Estimated by a model fitted to DFT

estimated HSE06 predicts that a complex of the Ga-on-Zr substitution and substitutional In on the Zr site at nearest-neighbour separation in baddeleyite (ZrO2) has a defect-pair binding energy for Ga_Zr(-1) + In_Zr(-1) → Ga_Zr–In_Zr(-2) of -0.02 eV.
ML-estimated HSE06 predicts that a complex of O at a N site and a K interstitial in wurtzite GaN (remark: shallow levels aren't counted) has a (+2/0) level measured from the valence band maximum of 3.04 eV.
estimated HSE06 gives the S_N-Na_i complex in wurtzite AlN (remark: shallow levels aren't counted) a transition level above valence band (+2/+1) of 4.59 eV.
ML-estimated HSE06 gives a single C atom replacing O as a nearest neighbour of Ga occupying one Ti site in tetragonal SrTiO3 a binding energy evaluated at mid-gap of 0.97 eV.
estimated HSE06 predicts that Mg on Y's site next to a vacancy of O in bixbyite Y2O3 has a neutral-state association energy of 3.91 eV.
ML-HSE06 gives Al replacing a La atom paired with a K_i interstitial in hexagonal La2O3 (remark: shallow levels aren't counted) a transition level above valence band (0/-1) of 5.12 eV.
ML-estimated HSE06 predicts that a nearest-neighbor pair of interstitial sodium and a chromium atom at an interstitial site in β-Ga2O3 has a binding energy (positive if they attract) (Fermi level at the conduction band's bottom) of 0.26 eV.
ML-estimated HSE06 predicts that the Li_i defect in the first coordination shell of one As atom in place of a host Hf atom in monoclinic HfO2 (space group P21/c) has a neutral complex dissociation energy of 3.12 eV.
ML-HSE06 gives the interstitial Re atom with charge +3 in Si3N4 (β-phase) a migration energy of 1.19 eV.
estimated HSE06 predicts that a single In atom replacing Si directly beside the N interstitial in diamond cubic Si (space group Fd-3m) (remark: shallow levels aren't counted) has a position of the 0/-1 level above the VBM of 1.12 eV.
ML-HSE06 predicts that vacancy-mediated N_C (V_C partner), q = 0 in 3C-SiC has a long-range migration barrier of 3.94 eV.
estimated HSE06 gives a single Ga atom replacing Mo with Fe at an interstitial site as its nearest neighbour in 2H-MoS2 (space group P63/mmc) a defect-pair binding energy for Ga_Mo(-1) + Fe_i(+1) → Ga_Mo–Fe_i(0) of 1.76 eV.
ML-predicted HSE06 gives diffusing Sb interstitials in charge state +3 in Al2O3 (space group C2/m) (θ-phase) a migration barrier of 1.47 eV.
surrogate HSE06 predicts that a nearest-neighbor pair of a P_Si substitution and C at a Ge site in zinc-blende SiGe (an ordered alloy) (remark: shallow levels aren't counted) has a transition level above valence band (0/-1) of 0.89 eV.
ML-predicted HSE06 gives the Ag_Si-P_Si pair in α-quartz SiO2 (remark: shallow levels aren't counted) a transition level for 0/-1 relative to the VBM of 2.48 eV.
ML-predicted HSE06 gives Fe at a site normally held by Hf with one F atom in an interstitial position as its nearest neighbour in HfZrO4 (space group Pc) (an ordered alloy) a charge-neutral pair binding energy of 0.47 eV.
ML-predicted r2SCAN predicts that Nb migration by the interstitial mechanism in GaP (space group F-43m) (zinc-blende, charge +1) has a hopping barrier for long-range diffusion of 1.46 eV.
ML-estimated HSE06 predicts that Zn replacing a B atom paired with an extra, interstitial C atom in zinc-blende BAs (remark: shallow levels aren't counted) has a thermodynamic charge transition level (+1/-1) from the valence band of 0.76 eV.
ML-predicted HSE06 gives one Si atom in place of a host C atom and Ni at an interstitial site on neighbouring sites in diamond a binding energy evaluated at mid-gap of 0.25 eV.
ML-HSE06 predicts that N on Se's site next to Zr on W's site in 2H-WSe2 (remark: shallow levels aren't counted) has a 0/-1 thermodynamic level (from VBM) of 0.1 eV.
estimated HSE06 predicts that a complex of lutetium replacing an indium atom and sulfur in place of one oxygen atom in bixbyite In2O3 (space group Ia-3) has a binding energy (positive if they attract) (Fermi level at the host's own trapped hole's level) of 0.07 eV.
ML-estimated HSE06 predicts that Y substituting for Hf adjacent to F occupying one O site in hafnon, HfSiO4 (remark: shallow levels aren't counted) has a E(+1/0) − E_VBM of 0.03 eV.
estimated HSE06 gives F on Te's site next to interstitial Cr in zinc-blende CdTe a binding energy (positive if they attract) (between neutral defects) of 0.68 eV.
estimated HSE06 predicts that I on O's site next to interstitial C in α-SnO has a binding energy when E_F lies at the valence band's top of -0.43 eV.
ML-predicted HSE06 predicts that the nearest-neighbour configuration of a single F atom replacing O and B substituting for Zn in wurtzite ZnO has a binding energy for all-neutral constituents of -0.25 eV.
surrogate HSE06 predicts that a complex of a Ga atom occupying a W site and Ta substituting for W in tungstenite (WS2) (space group P63/mmc) has an energy released by the reaction Ga_W(0) + Ta_W(-1) → Ga_W–Ta_W(-1) of 0.13 eV.
estimated HSE06 gives Ge on Mg's site next to interstitial Ni in B1 MgO (remark: shallow levels aren't counted) a ε(+3/+2) above the valence band maximum of 2.79 eV.
ML-predicted HSE06 gives a Li atom occupying a Ti site beside substitutional Hf on the Ti sublattice in rutile TiO2 (space group P42/mnm) (remark: shallow levels aren't counted) a location of ε(0/-1) above the valence band edge of 0.33 eV.
ML-predicted HSE06 gives F on Sb's site next to W on Ga's site in zinc-blende GaSb (remark: shallow levels aren't counted) a +1/0 ionization level above the VBM of 0.39 eV.
ML-estimated HSE06 predicts that the Fe interstitial [+3] in rhombohedral LaAlO3 has a migration energy of 2.08 eV.
ML-estimated HSE06 predicts that the Na_Cu-Ni_i pair in cuprite Cu2O has a pair binding energy (Na_Cu(0) + Ni_i(0) → Na_Cu–Ni_i(0)) of 0.2 eV.
ML-predicted HSE06 predicts that a nearest-neighbor pair of an extra, interstitial F atom and an As vacancy in zinc-blende AlAs (remark: shallow levels aren't counted) has a transition level above valence band (+2/0) of 0.67 eV.